Q: What does ML-r2SCAN+rVV10 with HSE06 band edges give for ScAlN2 (100) [Pmc2_1] [wurtzite (11-20)] on ZrO2 (110) [Fm-3m]?
A: The VBM of the film relative to the substrate is 1.8 eV.

Task: estimate the ML-r2SCAN+rVV10 with HSE06 band edges result for CsCl (110) [Pm-3m] on RbHoS2 (11-20) [R-3m] (remark: 4f levels left out).
Answer: VBM of the film relative to the substrate -2.2 eV

Q: What does ML-r2SCAN+rVV10 with HSE06 band edges give for MoO3 (100) [Pnma] on NbO2 (100) [I4_1/a]?
A: The VBM of the film relative to the substrate is -2.2 eV.

Q: What does ML-r2SCAN+rVV10 with HSE06 band edges give for Ibam SiSe2(010) on F-43m ZnS(110)?
A: The VBM of the film relative to the substrate is 0.3 eV.